Formula & Symmetry & Theory & Electron effective mass [m₀] \\
\hline
LiGaSiO4 & Pc & ML-r²SCAN & 0.51 \\